formula & symmetry & system & method & remark & result \\
\hline
tetragonal CoAg & #123 & neutral silver vacancy defect (v$_{\mathrm{Ag}}$), silver-rich environment & ML-DFT-r2SCAN & - & energy of formation 0.8 eV \\
WB (112) (α-MoB type) with a Bi (0001) overlayer & - & - & ML-r2SCAN+rVV10 & this method failed a lab check & work of separation 1.1 J/m^2 \\
In$_{0.1875}$Ga$_{0.8125}$As$_{0.625}$Sb$_{0.375}$/AlSb, (001) orientation, at the in-plane lattice constant of In$_{0.8125}$Al$_{0.1875}$As & - & - & ML-HSE06 with spin–orbit coupling & this method failed a lab check & conduction band offset of AlSb with respect to In$_{0.1875}$Ga$_{0.8125}$As$_{0.625}$Sb$_{0.375}$ 0.8 eV \\
Y3MgZn4 & P4/mmm & - & ML-DFT-r2SCAN & - & predicted bandgap energy 0.0 eV \\
triclinic Ba$_{12}$BSb$_{6}$AsP$_{2}$ & #2 & (110)-oriented surface, from the bulk band edges & ML-DFT-HSE06 & - & VBM depth below vacuum 3.5 eV \\
trigonal K$_{3}$CuMn$_{2}$Br$_{9}$ & #164 & - & ML-r2SCAN+U+rVV10 & - & free-carrier plasma frequency 1.2 eV \\
In$_{0.25}$Al$_{0.4375}$Ga$_{0.3125}$N/AlGaN (Al fraction 0.625), (0001) orientation, at the in-plane lattice constant of Al$_{0.1875}$Ga$_{0.8125}$N & - & - & ML-HSE06 with spin–orbit coupling & this method failed a lab check & conduction band offset of Al$_{0.625}$Ga$_{0.375}$N with respect to In$_{0.25}$Al$_{0.4375}$Ga$_{0.3125}$N 1.0 eV \\
InAs/In$_{0.1875}$Al$_{0.8125}$As$_{0.875}$Sb$_{0.125}$, (001) orientation, at the in-plane lattice constant of InP & - & - & ML-HSE06 with spin–orbit coupling & this method failed a lab check & valence band offset of InAs with respect to In$_{0.1875}$Al$_{0.8125}$As$_{0.875}$Sb$_{0.125}$ 0.3 eV \\